Estimates from a network trained on simulations for possibly hypothetical materials.

Within ML-DFT-r2SCAN, the neutral V_O defect in orthorhombic Sc4SnBiO in Cmcm, no. 63 (under oxygen-rich conditions) is found to have a formation enthalpy of 6.00 eV.

amorphous Ti72La14Nb10Si4 oxide was studied in ML-r2SCAN+rVV10 (remark: a learned potential made the glass), where its E_form equals -3.34 eV atom⁻¹.

Within ML-DFT-HSE06, amorphous 74.2SiO2–16.4Y2O3–9.4Al2O3 (mol%) (remark: a learned potential made the glass) is found to have an estimated energy gap including band tails of 5.80 eV.

tetragonal TiCd2Sb in P42/mnm, no. 136 was studied in ML-DFT-r2SCAN, where its K_0 equals 71 GPa.

amorphous Hf0.79Si0.21O0.563N0.958 was studied in ML-r2SCAN+rVV10 (remark: a learned potential made the glass), where its modulus of elasticity in tension equals 167 GPa.

Within ML-r2SCAN+rVV10, amorphous Sc0.82Ti0.18O0.561N0.686 (remark: a learned potential made the glass) is found to have a density ρ of 3.92 g/cm3.

monoclinic Cs3La2V5O17 in P21/m, no. 11 (for T = 300 K) was studied in ML-DFT-r2SCAN, where its k_L (no isotope scattering) equals 0.81 W/m-K.

Within an ML model of a dielectric-dependent hybrid with spin–orbit coupling, the β-Al0.25In0.5Ga1.25O3–β-(InxGa1−x)2O3 (x = 0.25) heterointerface, (−201) orientation, at the in-plane lattice constant of β-Ga2O3 (remark: this method failed a lab check) is found to have a conduction band step from β-Al0.25In0.5Ga1.25O3 to β-In0.5Ga1.5O3 of -0.13 eV.

Within ML-r2SCAN+rVV10, NaSc13Sb7 in P41212 is found to have a formation enthalpy of -0.83 eV atom⁻¹.

BaSnF4 in P-3m1 was studied in ML-DFT-r2SCAN, where its K_0 equals 41.8 GPa.

orthorhombic Cd3WN4 in Pmn21, no. 31 was studied in ML-DFT-r2SCAN, where its K_0 equals 128 GPa.

the RuO2 (110)/single-layer WSe2 contact was studied in ML-r2SCAN+rVV10, where its ideal work of separation (unrelaxed) equals 0.42 J m-2.